Estimates for ideal, clean interfaces

With estimated r2SCAN+rVV10, we obtain for a cubic scandium monoselenide (100)/cubic potassium zinc fluoride (100) junction (remark: this method failed a lab check: work of separation) a work of separation of 1 J/m².